Estimated by a model fitted to DFT

formula; functional; remark; result
P4/mbm Nb3B2(110) on Pm-3m LaZn(110); ML-estimated r2SCAN+rVV10; -; separation work 3.38 J/m^2
Pm-3m LaCd(110) on Pnma LaGaO3(110); ML-estimated r2SCAN+rVV10; this method failed a lab check: work of separation; separation work 2.07 J/m^2
Fm-3m NbC(100) on Cmcm TiSi2(021); ML-estimated r2SCAN+rVV10; -; separation work 1.73 J/m^2
Fm-3m Cu(110) on I-43m Li3NbO4(110); ML-estimated r2SCAN+rVV10; this method failed a lab check: work of separation; separation work 0.9 J/m^2
Cmcm Zr3AlN(021) on P63/mmc Zn(0001); ML-estimated r2SCAN+rVV10; -; separation work 2.72 J/m^2
C2/c lanthanum niobate (22-1) on P63mc cadmium bromide (0001) [4H polytype]; ML-estimated r2SCAN+rVV10; -; separation work 0.44 J/m^2
C2/m tantalum diantimonide (001) on P21212 Pd7Se4(010); ML-estimated r2SCAN+rVV10; -; separation work 2.97 J/m^2
I4/mmm TaNi2(001) on Cmcm FeAl6(100); ML-estimated r2SCAN+rVV10; -; separation work 4.24 J/m^2
Fm-3m lanthanum antimonide (100) on Fm-3m cesium zirconium chloride (100); ML-estimated r2SCAN+rVV10; this method failed a lab check: work of separation; separation work 0.15 J/m^2
Pmmn Ag3Sn(001) on R-3m RbErO2(0001); ML-estimated r2SCAN+rVV10; this method failed a lab check: work of separation; separation work 0.37 J/m^2
Fm-3m tantalum nitride (100) on P4/mmm iron platinum (001); ML-estimated r2SCAN+rVV10; -; separation work 3.52 J/m^2
R-3m PtCoO2(11-20) on P-3m1 SiTe2(0001); ML-estimated r2SCAN+rVV10; -; separation work 1.26 J/m^2
Pm-3m LuPd(110) on Cmcm ZrSi(010); ML-estimated r2SCAN+rVV10; -; separation work 2.58 J/m^2
Pm-3m SrTl(100) on Im-3m tungsten(100); ML-estimated r2SCAN+rVV10; -; separation work 2.72 J/m^2
Pm-3m ErMg(100) on P63mc Ru7B3(0001); ML-estimated r2SCAN+rVV10; -; separation work 4.33 J/m^2
indium(101) bonded to Zr-terminated aluminium diboride-type zirconium diboride (0001); ML-estimated r2SCAN+rVV10; this method has passed no lab check, and failed one on pairs that react; ideal work of separation (W_sep) 3.03 J/m^2
Cmcm titanium disilicide (001) on I-42d silver gallium selenide (110); ML-estimated r2SCAN+rVV10; this method failed a lab check: work of separation; separation work 1.11 J/m^2
aluminum(111) bonded to FeB-type titanium monosilicide (001); ML-estimated r2SCAN+rVV10; this method has passed no lab check, and failed one on pairs that react; ideal work of separation (W_sep) 2.3 J/m^2
Pm-3m TiIr3(110) on C2/m yttrium disilicate (110); ML-estimated r2SCAN+rVV10; this method failed a lab check: work of separation; separation work 1.41 J/m^2
Immm Na2PtO2(001) on P63mc ZnS(10-10); ML-estimated r2SCAN+rVV10; -; separation work 0.54 J/m^2
I4/mmm Ba4As2O(001) on Fm-3m GeTe(100); ML-estimated r2SCAN+rVV10; -; separation work 0.86 J/m^2
P63/m Nb3Se4(11-20) on P-3m1 Co2AlSi2(0001); ML-estimated r2SCAN+rVV10; -; separation work 0.79 J/m^2
Fm-3m thorium monophosphide (100) on I-42m Ag2BaGeS4(110); ML-estimated r2SCAN+rVV10; this method failed a lab check: work of separation; separation work 1.1 J/m^2
Fm-3m lanthanum monotelluride (100) on Pnma dicobalt silicide (100); ML-estimated r2SCAN+rVV10; -; separation work 2.61 J/m^2